Machine-learning estimates for known or invented materials

Calculations on CaSc3Al8 (space group R3m) with ML-r2SCAN yield a phonon free energy at 200 K of 29.5 meV/atom.
Calculations on Sr3O2F2 (space group C2/m, no. 12) with ML-HSE06 yield a predicted min. direct gap of 4.53 eV.